Surrogate-model predictions for real and hypothetical materials (not calculations):

magnesium tungstate (010) [P2/c] on top of barium titanate (11-20) [R3m] was studied in ML-r²SCAN+rVV10 with HSE06 band edges, where its valence offset (film less substrate) equals -0.61 eV.
indium monoselenide (0001) [P63/mmc] on top of calcium chromate (100) [I41/amd] was studied in ML-r²SCAN+rVV10 with HSE06 band edges, where its valence offset (film less substrate) equals 2.78 eV.
Within ML-r²SCAN+rVV10 with HSE06 band edges, Fm-3m LiF(100) on C2/m AlNbO4(110) is found to have a valence offset (film less substrate) of -2.52 eV.
Within ML-r²SCAN+rVV10 with HSE06 band edges, Pm-3m BaZrO3(100) on R3c LiNbO3(11-20) is found to have a valence offset (film less substrate) of 1.17 eV.
Within ML-r²SCAN+rVV10 with HSE06 band edges, Bi2Te2Se(0001) [R-3m] on top of platinum(II) sulfide (101) [P42/mmc] is found to have a valence offset (film less substrate) of -0.09 eV.
magnesium orthogermanate (110) [Fd-3m] on top of lead fluorobromide (001) [P4/nmm] was studied in ML-r²SCAN+rVV10 with HSE06 band edges, where its valence offset (film less substrate) equals -1.12 eV.
Within ML-r²SCAN+rVV10 with HSE06 band edges, InGaO3(0001) [P63/mmc] on top of barium zinc fluoride (010) [Cmc21] is found to have a valence offset (film less substrate) of 1.42 eV.
Within ML-r²SCAN+rVV10 with HSE06 band edges, magnesium bromide (0001) [P-3m1] on top of silicon diselenide (100) [Ibam] is found to have a valence offset (film less substrate) of -1.65 eV.
Within ML-r²SCAN+rVV10 with HSE06 band edges, F-43m VFeSb(110) on Pnma YScO3(001) is found to have a valence offset (film less substrate) of 3.02 eV.
Within ML-r²SCAN+rVV10 with HSE06 band edges, calcium carbonate (21-34) [R-3c] on top of gallium oxide (01-12) [R-3c], coincidence cell 2 is found to have a valence offset (film less substrate) of 0.22 eV.
lanthanum bromide (10-10) [P63/m] on top of lithium sulfide (111) [Fm-3m] was studied in ML-r²SCAN+rVV10 with HSE06 band edges, where its valence offset (film less substrate) equals -2.40 eV.
tin dioxide (110) [P42/mnm] on top of KLaO2(10-14) [R-3m] was studied in ML-r²SCAN+rVV10 with HSE06 band edges, where its valence offset (film less substrate) equals -1.92 eV.
P43212 ZnP2(001) on P63mc GaN(0001)A was studied in ML-r²SCAN+rVV10 with HSE06 band edges, where its valence offset (film less substrate) equals 1.26 eV.
Within ML-r²SCAN+rVV10 with HSE06 band edges, zinc oxide (0001)A [P63mc] on top of indium phosphide (110) [F-43m] is found to have a valence offset (film less substrate) of -1.28 eV.
P21/c La2Si2O7(011) on Fd-3m Si(100) was studied in ML-r²SCAN+rVV10 with HSE06 band edges, where its valence offset (film less substrate) equals -3.12 eV.
Within ML-r²SCAN+rVV10 with HSE06 band edges, P42/nmc ZrO2(001) on P212121 Ag2SiO3(001) is found to have a valence offset (film less substrate) of -1.35 eV.